Machine-learning estimates, not calculations

We ran ML-r²SCAN+rVV10 on tungsten disilicide (101) deposited on PdCoO2 (01-12) and found that its work of separation per unit area is 2.41 J m⁻².